# Predictions of a model fitted to DFT for materials that may not exist (not calculations)

With ML-DFT (r2SCAN), we obtain for the (031) face of copper germanium selenide (space group No. 44) a surface energy of 0.34 J/m2.
Calculations on the (101) face of Ca$_2$TeSe (space group No. 123) with ML-r2SCAN+rVV10 yield a surface energy of 0.69 J/m2.